Within ML-r2SCAN, Al6Ba4O12S in I-43m, #217 (remark: without LO-TO splitting) is found to have a highest zone-center phonon of 925 cm-1.